Surrogate-model predictions:

ML-r2SCAN+rVV10 with HSE06 band edges run on MgTi2O5(001)/SrHCl(001) heterostructure finished: Ev(MgTi2O5) - Ev(SrHCl) = -0.45 eV
ML-r2SCAN+rVV10 with HSE06 band edges run on PbF2(111)/CuGaS2(101) heterostructure finished: Ev(PbF2) - Ev(CuGaS2) = -2.50 eV
ML-r2SCAN+rVV10 with HSE06 band edges run on ZnSe(100)/AlGaAs2(100) [zincblende (110)] heterostructure, fit 2 finished: Ev(ZnSe) - Ev(AlGaAs2) = -0.66 eV
ML-r2SCAN+rVV10 with HSE06 band edges run on PbBrF(001)/hexagonal CuI(10-10) heterostructure finished: Ev(PbBrF) - Ev(CuI) = -2.32 eV
ML-r2SCAN+rVV10 with HSE06 band edges run on RbSmS2(0001)/ZnO(0001)A heterostructure, fit 2 (remark: 4f levels left out) finished: Ev(RbSmS2) - Ev(ZnO) = 1.93 eV
ML-r2SCAN+rVV10 with HSE06 band edges run on P3121 BeF2(10-10) on P-31m CaSb2O6(10-11) finished: Ev(BeF2) - Ev(CaSb2O6) = -2.48 eV
ML-r2SCAN+rVV10 with HSE06 band edges run on P-3m1 SrMg2As2(10-11) on I4/mcm AgAuF4(112) finished: Ev(SrMg2As2) - Ev(AgAuF4) = 1.48 eV
ML-r2SCAN+rVV10 with HSE06 band edges run on BaF2(110)/PrNbO4(110) heterostructure (remark: 4f levels left out) finished: Ev(BaF2) - Ev(PrNbO4) = -2.80 eV
ML-r2SCAN+rVV10 with HSE06 band edges run on K2O(110)/La2Si2O7(011) heterostructure finished: Ev(K2O) - Ev(La2Si2O7) = 2.24 eV
ML-r2SCAN+rVV10 with HSE06 band edges run on Zn3P2(100)/Sc2Te3(001) heterostructure finished: Ev(Zn3P2) - Ev(Sc2Te3) = -0.16 eV
ML-r2SCAN+rVV10 with HSE06 band edges run on NaHF2(01-12)/Na2HgO2(001) heterostructure finished: Ev(NaHF2) - Ev(Na2HgO2) = -5.04 eV
ML-r2SCAN+rVV10 with HSE06 band edges run on AlInN2(100) [wurtzite (11-20)]/Rb2HgO2(001) heterostructure, fit 2 finished: Ev(AlInN2) - Ev(Rb2HgO2) = 1.68 eV
ML-r2SCAN+rVV10 with HSE06 band edges run on Mg2GeO4(111)/BaF2(111) heterostructure finished: Ev(Mg2GeO4) - Ev(BaF2) = 2.15 eV
ML-r2SCAN+rVV10 with HSE06 band edges run on CrSi2(10-10)/hexagonal GaN(11-20) heterostructure finished: Ev(CrSi2) - Ev(GaN) = 1.97 eV
ML-r2SCAN+rVV10 with HSE06 band edges run on P63/mmc Al5C3N(0001) on R-3c Al2O3(01-12) finished: Ev(Al5C3N) - Ev(Al2O3) = 2.97 eV
ML-r2SCAN+rVV10 with HSE06 band edges run on CaP(10-10)/LaScO3(001) heterostructure, fit 2 finished: Ev(CaP) - Ev(LaScO3) = 3.31 eV
ML-r2SCAN+rVV10 with HSE06 band edges run on CaF2(111)/WSe2(0001) heterostructure, fit 2 finished: Ev(CaF2) - Ev(WSe2) = -4.58 eV
ML-r2SCAN+rVV10 with HSE06 band edges run on MgTe2(100)/La2SiO5(10-1) heterostructure finished: Ev(MgTe2) - Ev(La2SiO5) = 2.56 eV
ML-r2SCAN+rVV10 with HSE06 band edges run on CuAlS2(110)/RbLuS2(10-14) heterostructure finished: Ev(CuAlS2) - Ev(RbLuS2) = 0.39 eV
ML-r2SCAN+rVV10 with HSE06 band edges run on RuGa2(111)/B4C(010) heterostructure finished: Ev(RuGa2) - Ev(B4C) = 1.76 eV
ML-r2SCAN+rVV10 with HSE06 band edges run on Dy2O2Te(102)/WSe2(0001) heterostructure (remark: 4f levels left out) finished: Ev(Dy2O2Te) - Ev(WSe2) = 0.87 eV
ML-r2SCAN+rVV10 with HSE06 band edges run on trigonal La2O3(0001)/KNdS2(0001) heterostructure (remark: 4f levels left out) finished: Ev(La2O3) - Ev(KNdS2) = -2.88 eV
ML-r2SCAN+rVV10 with HSE06 band edges run on PbTe(110)/SiGe(110) heterostructure finished: Ev(PbTe) - Ev(SiGe) = -0.49 eV
ML-r2SCAN+rVV10 with HSE06 band edges run on SnO2(110)/AlGa3N4(010) [wurtzite (11-20)] heterostructure finished: Ev(SnO2) - Ev(AlGa3N4) = -1.51 eV